A fitted model's guesses for materials that may not exist (not simulated directly).

## 1L HfSe2 in contact with Ir (110)
ML-r²SCAN+rVV10 with HSE06 band edges results
remark: this method failed a lab check
n-SBH: 0.42 eV

## monolayer ZrS3 on Sn(100)
ML-r²SCAN+rVV10 with HSE06 band edges results
remark: this method failed a lab check
n-SBH: 0.11 eV